Rb2NbOCl5 (I4mm) was studied in ML-r²SCAN+rVV10, where its mean electron mass equals 2.09 electron masses. Within ML-r²SCAN+rVV10, Li3La8Cu21Te24 (P1) is found to have a mean electron mass of 1.06 electron masses. Within ML-r²SCAN+U, Sr3Ce2O5Cl2 (I4/mmm) is found to have a mean electron mass of 0.67 electron masses. Within ML-DFT (r2SCAN), Rb$_3$TaO$_3$(O$_2$) (P2$_1$/c) is found to have a mean electron mass of 3.2 electron masses. Within ML-r²SCAN+rVV10, C$_8$H$_{12}$N$_2$O$_4$Se$_2$Zn (P2$_1$) is found to have a mean electron mass of 5.9 electron masses. Within ML-r²SCAN+U+rVV10, Tl$_3$Co$_3$I$_4$Br$_8$ (Cm) is found to have a mean electron mass of 9.3 electron masses. Li4SrP2 (R-3m) was studied in ML-DFT (r2SCAN), where its mean electron mass equals 0.46 electron masses. C$_{18}$H$_{13}$SbF$_2$N$_2$O$_3$ (P$\bar{1}$) was studied in ML-r²SCAN+rVV10, where its mean electron mass equals 6.7 electron masses. Ga7Te10 (R32) was studied in ML-r²SCAN+rVV10, where its mean electron mass equals 1.19 electron masses. KNa3Pt4As4S8 (P3) was studied in ML-DFT (r2SCAN), where its mean electron mass equals 0.60 electron masses. Within ML-DFT (r2SCAN), YInTeSe (R3m) is found to have a mean electron mass of 0.76 electron masses. Within ML-r²SCAN+rVV10, Sm$_3$Zn$_2$TeBr$_3$O$_4$ (P$\bar{1}$) is found to have a mean electron mass of 0.68 electron masses. Within ML-r²SCAN+U, Ba$_4$MgBe$_4$CuO$_8$F$_2$ (P2$_1$2$_1$2$_1$) is found to have a mean electron mass of 3.5 electron masses. Within ML-r²SCAN+rVV10, C$_9$H$_7$NS (P2$_1$2$_1$2$_1$) is found to have a mean electron mass of 5.0 electron masses. BaGd2O4 (Pmc21) was studied in ML-DFT (r2SCAN), where its mean electron mass equals 0.78 electron masses. Within ML-DFT (r2SCAN), Na$_4$PbP$_2$Se$_6$ (C2) is found to have a mean electron mass of 0.69 electron masses.